At the ML-DFT-r2SCAN level, CaGeCl6 [P-1] shows a shear modulus of 5.9 GPa.

At the ML-DFT-r2SCAN level, Zn2TeO5 [C2/c] shows an optical dielectric constant of 4.14.

At the ML-r²SCAN+rVV10 level, a-Ge63Se10S27 (remark: a learned potential made the glass) shows a modulus of elasticity in tension of 49.7 GPa.

At the ML-r²SCAN+D3 level, amorphous As21Ge11Sb15Se38Te15 (remark: a learned potential made the glass) shows a formation energy of -0.05 eV atom⁻¹.

At the ML-r²SCAN+rVV10 level, amorphous 37B2O3·35.6ZrO2·27.4TiO2 (remark: a learned potential made the glass) shows a density (d) of 3.46 g/cc.

According to ML-r²SCAN+rVV10 with HSE06 band edges, Fm-3m TiC(100) on Pm-3m BaZrO3(110), fit 3 (remark: this method failed a lab check) has a φ_Bn of 1.19 eV.

According to ML-DFT-r2SCAN, amorphous 76.3GeO2·15.6Ta2O5·8.1ZrO2 (remark: a learned potential made the glass) has a total dielectric constant (electronic + ionic) of 9.4.

At the ML-r²SCAN with HSE06's shift level, a-Al28Te72 (remark: a learned potential made the glass; this method failed a lab check) shows an estimated optical band gap (Tauc) of 1.01 eV.

According to ML-r²SCAN+rVV10, ZrRu(110) on LaS(100) (remark: this method failed a lab check) has an ideal work of separation (W_sep) of 1.95 J/m².

At the ML-r²SCAN+rVV10 level, NiSiSb (011) [P2_1/c] shows an electron work function of 4.72 eV.

At the ML-r²SCAN with HSE06 band edges level, ScNi on Si(001) (remark: this method failed a lab check) shows a φ_Bn of 0.17 eV.

According to ML-r²SCAN with HSE06 band edges, Ge(001) with a ZrGa2 overlayer (remark: this method failed a lab check) has a φ_Bn of 0.40 eV.

According to ML-DFT-HSE06, As4S3 [R3m] has an estimated energy gap of 2.67 eV.

According to ML-r²SCAN+rVV10 with HSE06 band edges, the Sr(111)/corundum-type Ga2O3(11−20) interface has a φ_Bn of 0.05 eV.

At the ML-r²SCAN+rVV10 level, P43212 Y2Ge2O7(100) on Fm-3m Cu(111), fit 3 (remark: this method failed a lab check) shows an ideal work of separation (W_sep) of 1.26 J/m².

According to ML-r²SCAN+rVV10, WP2(021) on Cu2SiSe3(010) (remark: this method failed a lab check) has an ideal work of separation (W_sep) of 0.98 J/m².

According to ML-r²SCAN+rVV10, TeO2 (2L) (remark: this method failed a lab check) has a work of adhesion (W_ad) of 0.448 J/m².

At the ML-DFT-HSE06 level, an In_Sn center in Zn2SnO4 [Imma] (remark: further charges may be stable) shows a donor level (+/0) above E_v of 0.07 eV.

At the ML-r²SCAN+rVV10 level, Cu2S [R-3m] shows a shear modulus of 11.2 GPa.

At the ML-DFT-HSE06 level, BaB5O7F3 [Cmc2_1] shows an estimated energy gap of 8.57 eV.

According to ML-DFT-r2SCAN, Ca2CoAg3Si4 [P-4m2] has a bare plasma frequency ω_pl of 4.03 eV.

At the ML-HSE06+SOC level, the interface of InAlAs (In fraction 0.3125) with Al0.6875Ga0.3125As0.5Sb0.5, coherently strained to (001)-oriented AlSb (remark: this method failed a lab check) shows a conduction band offset E_c(Al0.6875Ga0.3125As0.5Sb0.5) − E_c(In0.3125Al0.6875As) of 0.28 eV.

At the ML-r²SCAN+U level, LiCoPO4 [Pnma] shows an electron effective mass of 26.5 mₑ.

According to ML-DFT-r2SCAN, LiMg8Al8InS22 [C2/c] (temperature: 300) has a mean κ_lat at 300 K with no phonon–isotope scattering (r2SCAN phonon BTE) of 3.7 W/mK.

At the ML-DFT-r2SCAN level, amorphous 68.3SiO2·24.2Al2O3·7.5MgO (remark: a learned potential made the glass) shows an estimated bandgap with tail states of 4.56 eV.

According to ML-DFT-r2SCAN, AlCu2 [I4/mmm] has a bare plasma frequency ω_pl of 8.04 eV.

According to ML-DFT-r2SCAN, a neutral v_In center in Sr3InP3 [Pnma] (In-rich growth conditions) has an E_f of 3.28 eV.

According to ML-DFT-r2SCAN, ZnS(001) with a ScPt overlayer has an energy per unit interface area of -0.35 J/m².

According to ML-r²SCAN on a learned potential's paths, Mg_i migration in La2MgSiO6 [R-3] (ion charge: 2, path: the easiest) has a migration barrier of 0.29 eV.

At the ML-r²SCAN+U level, ZnV2O4 [I41/a] shows a direction-averaged coefficient of linear thermal expansion (CLTE) at 300 K of 5.5 ppm/°C.

According to ML-DFT-r2SCAN, the (0001) surface of RbAs4O6At [P6/mmm] (from the bulk band edges) has an ionisation energy of 4.67 eV.

According to ML-r²SCAN+rVV10, the Ag(111)/Sc-terminated ScB2(0001) interface (remark: this method failed a lab check) has a separation work of 2.78 J/m².